PrSi (praseodymium monosilicide) (Pnma, No. 62), (210) face by ML-r2SCAN meta-GGA -> E_surf 1.00 J/m²
lutetium zirconium nitride Lu₂ZrN₃ (P3̄m1, No. 164) by ML-r2SCAN meta-GGA -> ΔEf -2.04 eV atom⁻¹
amorphous B44C17N30H9 at 3.148 g/cm³ by ML-r2SCAN+rVV10 (remark: a learned potential made the glass) -> elastic modulus 589 GPa
POF₃ (phosphoryl fluoride) (P1̄, No. 2), (100) face, from the bulk band edges by ML-r2SCAN+rVV10 -> IP 9.32 eV
amorphous SiO2/HfO2 with an oxide layer of 75% Ho and 25% Ta by ML-r2SCAN meta-GGA (remark: a learned potential made the glass; this method failed a lab check; the HfO2 is largely crystalline) -> ΔVT -0.235 V
BeSnTe2 (P3m1), (0001) surface by ML-r2SCAN meta-GGA -> E_surf 0.17 J/m²
thulium nickel silicide Tm₂NiSi₃ (P6/mmm, No. 191), (202̄1) face by ML-r2SCAN meta-GGA -> H₂O adsorption energy (r2SCAN) -0.98 eV
C2/m Ni3Sn4(100) on Pnma MoO3(100) by ML-r2SCAN+rVV10 with HSE06 band edges (remark: this method failed a lab check) -> barrier height ΦBn 0.26 eV
Sc2S3 (R-3c) by ML-r2SCAN, without spin-orbit coupling, over all directions -> CBM effective mass 1.43 mₑ
indium aluminum oxide In₅Al₇O₁₈ (Cm, No. 8) by ML-HSE06 hybrid DFT -> estimated band gap 4.06 eV
amorphous SiO2/HfO2 with an oxide layer of 75% Nd and 25% Hg by ML-r2SCAN meta-GGA (remark: a learned potential made the glass; this method failed a lab check; the HfO2 is largely crystalline) -> ΔVT -0.759 V
MoZr electrode on HfO₂ by ML-r2SCAN meta-GGA (remark: a learned potential made the glass) -> ideal work of separation with unrelaxed surfaces 3.27 J/m²
La₂Si₂O₇ (lanthanum disilicate) (P2₁/c, No. 14), La diffusing interstitially, ion charge: 3, path: the easiest by ML-HSE06 on a learned potential's paths -> migration barrier Em 1.90 eV
SnZnCu₂Te₃S (Cm, No. 8), Cu vacancy (V_Cu), growth conditions most conducive to defect formation by ML-r2SCAN+rVV10 with HSE06 band edges (remark: further charges may be stable) -> defect formation energy at mid-gap 0.18 eV
amorphous Ga₀.₂₁Ge₀.₅₁Se₀.₂₈ by ML-r2SCAN with HSE06's shift (remark: a learned potential made the glass; this method failed a lab check) -> estimated E_Tauc 0.74 eV
barium thulium telluride BaTm₂Te₄ (Pnma, No. 62) by ML-r2SCAN meta-GGA -> modulus of elasticity in shear 23.4 GPa
P₀.₈Ac₀.₂O₂.₃/InAs interface by ML-r2SCAN with hybrid band edges (remark: a learned potential made the glass; this method failed a lab check) -> conduction-edge offset (P₀.₈Ac₀.₂O₂.₃ minus InAs) 5.11 eV
hexagonal Ta₂AlC(0001)/hexagonal Ti₂AlN(0001) interface by ML-r2SCAN+rVV10 (remark: this method failed a lab check) -> separation work 5.77 J/m²
Sr2SiSbO6 (I4/m) by ML-r2SCAN meta-GGA -> compression modulus 165 GPa
Ba4Zr3SiO12 (I4mm), (211) surface by ML-r2SCAN meta-GGA -> E_surf 1.21 J/m²
amorphous Hf₀.₅B₀.₄₃Zr₀.₀₇O₁.₇₈₅ by ML-r2SCAN+rVV10 (remark: a learned potential made the glass) -> density 6.48 g/cm³
RuB₂/GaP(001) interface by ML-r2SCAN meta-GGA -> energy per unit interface area 1.47 J/m²
tetragonal WSi₂(001)/orthorhombic ZnSb(001) interface by ML-r2SCAN+rVV10 (remark: this method failed a lab check) -> separation work 1.48 J/m²
Ba3SiO (Pnma), (100) surface by ML-r2SCAN meta-GGA -> IP 1.61 eV